Rough figures, taken from calculations and perturbed at random

| Formula | Symmetry | System | Functional | Remark | Result |
|---|---|---|---|---|---|
| MgO | Fm-3m | Sc on Mg's site next to interstitial H | approximate HSE | at or just beyond a band edge in HSE06 | trap level E_t − E_v (-/0) 6.84 eV |
| HZO | Pc | magnesium–titanium defect pair (MgHf–TiHf), ordered alloy structure | approximate HSE | - | trap level E_t − E_v (2-/0) 1.35 eV |
| α-alumina | - | calcium–zirconium defect pair (CaAl–ZrAl) | approximate HSE | - | trap level E_t − E_v (-/0) 6.31 eV |
| 4H-silicon carbide | P6₃mc | scandium–hydrogen defect pair (Sc_Si–Hᵢ) | approximate HSE | at or just beyond a band edge in HSE06 | trap level E_t − E_v (0/+) -0.22 eV |
| alpha-quartz silica | P3₂21 | boron–hydrogen defect pair (B_Si–Hᵢ) | approximate HSE | B_Si–H_i(-2) is lower with its parts further apart; the host may rearrange around B_Si–H_i(-2) | trap level E_t − E_v (2-/0) 6.81 eV |
| monoclinic hafnium oxide | - | carbon–copper defect pair (C_O–Cuᵢ) | approximate HSE | a level of C_O–Cu_i may be missing | trap level E_t − E_v (-/0) 3.22 eV |
| fluorite calcium fluoride | - | lanthanum–hydrogen defect pair (La_Ca–Hᵢ) | approximate HSE | La_Ca–H_i(+2) is lower with its parts further apart | trap level E_t − E_v (0/2+) 4.85 eV |
| β-Ga2O3 | C2/m | N on O's site next to Zn on Ga's site | approximate HSE | the host may rearrange around N_O–Zn_Ga(+4) | trap level E_t − E_v (3+/4+) 0.91 eV |